Surrogate-model predictions for materials that may not exist

Q: What does ML-r2SCAN give for a neutral oxygen vacancy in PbSrYCu₄O₈ (No. 38) (O-rich)?
A: The ΔE_f is 1.52 eV.

Q: What does ML-r2SCAN give for a neutral carbon vacancy in Ru₅C₃ (No. 193) (C-rich)?
A: The ΔE_f is 0.20 eV.

Q: What does ML-r2SCAN give for a neutral sulfur vacancy in La₂OS₂ (No. 14) (S-rich)?
A: The ΔE_f is 4.80 eV.

Q: What does ML-r2SCAN give for a neutral oxygen vacancy in Ba₂CuHfO₄ (No. 123) (O-rich)?
A: The ΔE_f is 5.79 eV.

Q: What does ML-r²SCAN+rVV10 give for a neutral Se vacancy in CuCr2Se4 (Fd-3m) (Se-rich)?
A: The ΔE_f is 2.33 eV.

Q: What does ML-r2SCAN give for a neutral holmium vacancy in SrHo₂PdO₅ (No. 127) (Ho-rich)?
A: The ΔE_f is 11.55 eV.

Q: What does ML-r2SCAN give for a neutral nitrogen vacancy in Sr₂IrInN (No. 123) (N-rich)?
A: The ΔE_f is 2.74 eV.

Task: estimate the ML-r2SCAN result for a neutral oxygen vacancy in La₂(TeO₃)₃ (No. 14) (O-rich).
Answer: ΔE_f 2.82 eV

Q: What does ML-r²SCAN+rVV10 give for a neutral tellurium vacancy in HgY₂Te₄ (No. 82) (Te-rich)?
A: The ΔE_f is 1.77 eV.

Q: What does ML-r2SCAN give for a neutral selenium vacancy in Np₂Se₅ (No. 38) (Se-rich)?
A: The ΔE_f is 0.69 eV.

Task: estimate the ML-r2SCAN result for a neutral selenium vacancy in Cu₆MnWSe₈ (No. 216) (Se-rich).
Answer: ΔE_f 3.05 eV

Task: estimate the ML-r2SCAN result for a neutral copper vacancy in MnCuSeF (No. 129) (Cu-rich).
Answer: ΔE_f -0.20 eV

Task: estimate the ML-r2SCAN result for a neutral germanium vacancy in hafnium digermanide (No. 63) (Ge-rich).
Answer: ΔE_f 0.63 eV

Q: What does ML-r2SCAN give for a neutral neodymium vacancy in NdScSi (No. 139) (Nd-rich)?
A: The ΔE_f is 3.42 eV.

Task: estimate the ML-r2SCAN result for a neutral oxygen vacancy in SrCu₇O₁₂ (No. 204) (O-rich).
Answer: ΔE_f 0.58 eV

Q: What does ML-r2SCAN give for a neutral gallium vacancy in Mg₃Mn₂Ga₁₈Cu₉Pd₃ (No. 65) (Ga-rich)?
A: The ΔE_f is 0.51 eV.

Q: What does ML-r2SCAN give for a neutral Er vacancy in Er2CTe (R-3m) (Er-rich)?
A: The ΔE_f is 5.73 eV.

Q: What does ML-r²SCAN+U give for a neutral Sr vacancy in SrV3O7 (Pmmn) (Sr-rich)?
A: The ΔE_f is 7.27 eV.

Q: What does ML-r2SCAN give for a neutral Y vacancy in Y4AgAl (P4/mmm) (Y-rich)?
A: The ΔE_f is 1.73 eV.

Q: What does ML-r²SCAN+rVV10 give for a neutral sulfur vacancy in BaAg₂GeS₄ (No. 152) (S-rich)?
A: The ΔE_f is 1.86 eV.

Task: estimate the ML-r2SCAN result for a neutral oxygen vacancy in Al₂Ti₇O₁₅ (No. 12) (O-rich).
Answer: ΔE_f 5.98 eV

Task: estimate the ML-r2SCAN result for a neutral oxygen vacancy in Ti₂CO₂ (No. 8) (O-rich).
Answer: ΔE_f 5.02 eV

Q: What does ML-r2SCAN give for a neutral holmium vacancy in HoPdIn (No. 1) (Ho-rich)?
A: The ΔE_f is 2.95 eV.

Task: estimate the ML-r2SCAN result for a neutral oxygen vacancy in Yb₄Nb₃O₁₀ (No. 139) (O-rich).
Answer: ΔE_f 6.00 eV

Task: estimate the ML-r2SCAN result for a neutral cadmium vacancy in Cd₃Zn₇Al₄Se₁₅ (No. 1) (Cd-rich).
Answer: ΔE_f 0.80 eV

Q: What does ML-r²SCAN+rVV10 give for a neutral selenium vacancy in K₂Hf₂Se₅ (No. 36) (Se-rich)?
A: The ΔE_f is 3.62 eV.

Q: What does ML-r²SCAN+U give for a neutral Cu vacancy in CuFe2O4 (Fd-3m) (Cu-rich)?
A: The ΔE_f is 2.18 eV.

Q: What does ML-r2SCAN give for a neutral oxygen vacancy in AgAl₁₅O₂₄ (No. 146) (O-rich)?
A: The ΔE_f is 1.80 eV.

Q: What does ML-r²SCAN+rVV10 give for a neutral copper vacancy in Tl₂CuMnTe₄ (No. 70) (Cu-rich)?
A: The ΔE_f is 0.73 eV.

Task: estimate the ML-r²SCAN+rVV10 result for a neutral silver vacancy in K₂AgTaTe₄ (No. 70) (Ag-rich).
Answer: ΔE_f 1.10 eV

Task: estimate the ML-r²SCAN+rVV10 result for a neutral Al vacancy in RuAlSi2P5 (P1) (Al-rich).
Answer: ΔE_f 4.49 eV

Task: estimate the ML-r²SCAN+rVV10 result for a neutral tellurium vacancy in AgCu₂SbTe₄ (No. 121) (Te-rich).
Answer: ΔE_f 1.14 eV